Ba3Ca7 (space group C2/m)
functional: ML-r²SCAN
free-carrier plasma frequency: 1.53 eV

Tb3NiSi2 (space group Pnma)
functional: ML-r²SCAN
free-carrier plasma frequency: 1.62 eV

La2RhZn2 (space group C2/m)
functional: ML-r²SCAN
free-carrier plasma frequency: 2.93 eV

Cu2Si2AsP3 (space group C2)
functional: ML-r²SCAN
free-carrier plasma frequency: 3.73 eV

InHg2 (space group I4/mmm)
functional: ML-r²SCAN
free-carrier plasma frequency: 8.13 eV

Zr6Ni2Au (space group Immm)
functional: ML-r²SCAN
free-carrier plasma frequency: 1.90 eV

ScZrPdZn (space group F-43m)
functional: ML-r²SCAN
free-carrier plasma frequency: 4.26 eV

TiNbBAs (space group P-6m2)
functional: ML-r²SCAN
free-carrier plasma frequency: 3.56 eV

Zr6RuAl2 (space group P-62m)
functional: ML-r²SCAN
free-carrier plasma frequency: 3.46 eV

LaOsSi (space group P4/nmm)
functional: ML-r²SCAN+rVV10
free-carrier plasma frequency: 3.44 eV

BaNiRhCu (space group R3m)
functional: ML-r²SCAN
free-carrier plasma frequency: 3.05 eV

Ba5Co2Au2 (space group Cmce)
functional: ML-r²SCAN
free-carrier plasma frequency: 1.32 eV

La2In6Y3 (space group P-62m)
functional: ML-r²SCAN
free-carrier plasma frequency: 2.22 eV

Co16Al15B (space group P2/c)
functional: ML-r²SCAN
free-carrier plasma frequency: 2.89 eV

ZrPd12Sn3 (space group P4/mmm)
functional: ML-r²SCAN
free-carrier plasma frequency: 2.31 eV

Sr8SbU3Te4 (space group R-3m)
functional: ML-r²SCAN+rVV10
free-carrier plasma frequency: 0.96 eV

Nb3C3Sb (space group R3m)
functional: ML-r²SCAN
free-carrier plasma frequency: 4.35 eV

KHf2Sc9BTe4 (space group Pmmm)
functional: ML-r²SCAN+rVV10
free-carrier plasma frequency: 1.97 eV

Y3Si3Ag2Pd24 (space group P-3m1)
functional: ML-r²SCAN
free-carrier plasma frequency: 3.30 eV

HfZrMoPd (space group P4mm)
functional: ML-r²SCAN
free-carrier plasma frequency: 4.49 eV

Ti6OS2 (space group C2/m)
functional: ML-r²SCAN
r2SCAN plasma frequency: 2.69 eV

Y2NiSb (space group Amm2)
functional: ML-r²SCAN
free-carrier plasma frequency: 2.65 eV

MgZrNiRh (space group F-43m)
functional: ML-r²SCAN
free-carrier plasma frequency: 5.17 eV

Ti5AlIn2Te5 (space group P-3m1)
functional: ML-r²SCAN
free-carrier plasma frequency: 1.85 eV